Estimated by a model fitted to DFT

estimated HSE06 predicts that P_O-F_i in rutile TiO2 in P42/mnm has an Eb (P_O^+7 + F_i^-1 ⇌ (P_O-F_i)^+6, energy released on pairing) of 0.84 eV.

ML-HSE06 gives N on O's site next to Sc on Hf's site in HfO2 in Pca21 an Eb (N_O^+5 + Sc_Hf^-1 ⇌ (N_O-Sc_Hf)^+4, energy released on pairing) of 1.57 eV.

estimated HSE06 gives As_Ge-V_Si in zincblende SiGe in F-43m (ordered alloy) (remark: shallow levels aren't counted) a transition level ε(−2/−3) measured down from the CBM of 0.01 eV.

ML-HSE06 gives Fe_Ge-Zn_Ge in rutile GeO2 in P42/mnm (remark: shallow levels aren't counted) a transition level ε(−2/−3) measured from the VBM of 2.49 eV.

ML-predicted HSE06 predicts that Mo_In-Na_i in bixbyite In2O3 in Ia-3 (remark: shallow levels aren't counted) has a transition level ε(+4/+3) measured from the VBM of 1.25 eV.

ML-estimated HSE06 gives As_O-O_i in hexagonal La2O3 an Eb (As_O^+5 + O_i^0 ⇌ (As_O-O_i)^+5, energy released on pairing) of 2.44 eV.

estimated HSE06 predicts that Co_i-Ni_i in diamond cubic Si has an Eb (n-type limit, EF = Ec, energy released on pairing) of 0.18 eV.

ML-predicted HSE06 predicts that C_N-Te_N in wurtzite GaN in P63mc (remark: shallow levels aren't counted) has a transition level ε(+1/0) measured down from the CBM of 2.23 eV.

ML-predicted HSE06 predicts that Hf_Y-Li_Y in cubic Y2O3 has an Eb (Hf_Y^0 + Li_Y^-2 ⇌ (Hf_Y-Li_Y)^-2, energy released on pairing) of 0.31 eV.

ML-HSE06 predicts that Sr_Sn-V_O in rutile SnO2 in P42/mnm has an Eb (neutral defects, energy released on pairing) of 5.29 eV.

ML-HSE06 predicts that O on C's site next to interstitial Cu in C in Fd-3m has an Eb (n-type limit, EF = Ec, energy released on pairing) of 3.46 eV.

ML-r2SCAN gives Ti-vacancy-assisted migration of Ti-site Te in C54 TiSi2 a migration barrier of 4.22 eV.